A fitted model's guesses:

Sn₂Zn₄Mg₃ in C2/m
functional: ML-r2SCAN
plasma frequency: 5.91 eV

NdCs₃Sb₂O₆ in P-3m1, native antimony interstitial (Sbᵢ)
functional: ML-r²SCAN with HSE06 band edges
remark: further charges may be stable; 4f levels left out
transition level above valence band (+1/0): 2.22 eV

P-3m1 PtS2(0001) on R-3m CuAlO2(01-12)
functional: ML-r²SCAN+rVV10
remark: this method failed a lab check
work of separation: 0.50 J/m²

amorphous Zn₀.₄₁Te₀.₃₂In₀.₂₇O₁.₄₅₅
functional: ML-r2SCAN
remark: a learned potential made the glass
static dielectric constant: 15.8